# Estimates from a network trained on simulations for possibly hypothetical materials (not calculations)

ML-DFT-r2SCAN gives Sn₃Cu₂Ca₂ in I4/m a root mean square (RMS) electron velocity on the Fermi surface of 6.29 ×10⁵ m/s.
ML-DFT-r2SCAN gives NiBa₃P₂ in Pnma (T = 300 K) a phononic part of the thermal conductivity of 1.37 W m⁻¹ K⁻¹.
ML-r²SCAN+U and HSE06 predicts that Pb₃Bi₂MnS₁₀ in P1 has an optical birefringence of 0.295.
ML-r²SCAN+U gives SmGdTe₂WO₁₂ in P312 an ionic dielectric constant of 10.3.